Surrogate-model predictions

MoB(001)/V(110) interface / ML-estimated r2SCAN+rVV10 / work of separation 5.83 J/m²
ScSb(100)/Nb4N5(100) interface / ML-estimated r2SCAN+rVV10 / work of separation 1.47 J/m²